Machine-learning estimates, not calculations

Calculations on Na(110) in contact with MgF2(100) with surrogate r2SCAN+rVV10 (remark: this method failed a lab check: a work of adhesion's change between two substrates) yield a W_sep of 0.37 J/m².